To the reader: each result here is what a machine-learned model estimates the named functional would give, not a calculation or measurement. Some random noise has been added.

With the ML-predicted HSE06 functional, the association energy (energy released on pairing, with all species neutral) for germanium containing one Zr atom in an interstitial position and the Sr_Ge substitutional defect as nearest neighbours works out to 2.2 eV.
The predicted relaxed adhesion energy (work per area to split the interface, minimized over which surface keeps the impurity) for orthorhombic perovskite-type NaTaO3(010) covered first with 12.3 atoms/nm² of F and then with Cu(111) (remark: this method failed a lab check: a work of adhesion's change between two substrates), using ML-predicted r2SCAN+rVV10, is 0.98 J/m2.
The value we adopt for the ML-predicted r2SCAN interfacial dopant segregation energy of the Zr_i defect at the boundary between Si(001) and a film of RhSb (remark: an idealized interface) is -2.6 eV.
Q: What is the ML-predicted r2SCAN relaxed work of adhesion for an interface holding H at a coverage of 2/3 ML between Al(001) and molybdenum disilicide-type MoSi2(001) (remark: not checked against measurements)? A: about 1.4 J/m2.
Here the interfacial work of separation (both surfaces relaxed, impurity retained by the one that binds it more strongly) for the interface between Au(001) and W2B(101) (CuAl2 structure) containing 1/3 ML of Si (remark: this method has passed no lab check, and failed one on pairs that react) is given by ML-predicted r2SCAN+rVV10 as 2.42 J/m².
The ML-predicted r2SCAN result for the solute segregation energy (energy with the dopant at its preferred interface site less that with it in the semiconductor) of S occupying one Ge site at the TiAl3/Ge(001) interface (remark: an idealized interface) is -2.2 eV.
The ML-predicted HSE06 prediction for the defect binding energy (pair and separate parts all uncharged, positive means bound) of a defect pair in ZrSiO4 (I41/amd) with a single Cl interstitial next to an extra Zr atom between lattice sites is 5.87 eV.
Applied to the nearest-neighbour configuration of the N_O substitutional defect and Sb at a site normally held by O in bixbyite In2O3 (remark: all defects neutral), ML-predicted HSE06 gives the pair binding energy as 1.4 eV.
The ML-predicted HSE06 complex binding energy (sum of the two neutral formation energies minus that of the neutral pair) for monolayer MoSe2 containing the Cd_Mo substitutional defect and one F atom in place of a host Se atom as nearest neighbours is 2.32 eV.
The value we adopt for the ML-predicted HSE06 pair stabilization energy (energy saved by combining two neutral defects into a neutral complex) of the first-neighbour pair formed by the Bi-on-Ge substitution and a single Cu interstitial in SiGe (F-43m) is 0.4 eV.
Our ML-predicted HSE06 estimate of the binding energy of the added interstitial for an extra Al atom between lattice sites bound to a cluster of three N substituted next to a vacancy in Si (Fd-3m) (remark: all defects neutral) is 2.42 eV.
In the ML-predicted r2SCAN description of Tl (hcp) on Si(001) with interstitial Co at the interface (remark: an idealized interface), the interface segregation energy (referenced to the dopant inside the semiconductor, negative if the best interface site attracts it) is about -1.0 eV.
What does ML-predicted r2SCAN give for the segregation energy (negative when the best interface site is more stable than a site inside the semiconductor) of one Ni atom in an interstitial position in the interfacial region of TiAl (L10)/Si(111) (remark: an idealized interface)? -1.47 eV.
The neutral-pair binding energy for a complex of a vacant N site and Au on the B sublattice at nearest-neighbour separation in BN (F-43m), according to ML-predicted HSE06, is about 9.9 eV.
What does ML-predicted HSE06 give for the attachment energy (one extra neutral interstitial joining a neutral cluster, positive if bound) of a single Ti interstitial added to the vacancy-dopant cluster Te2V in Ge (Fd-3m)? 2.4 eV.
